orthorhombic WO3 [Pbcn], (1 0 2) face / ML-GGA-PBEsol / surface energy: 0.6 J/m2
tetragonal Sr3PbSe4 [P4/nmm], (1 0 0) face / ML-r2SCAN+rVV10 / surface energy: 0.5 J/m2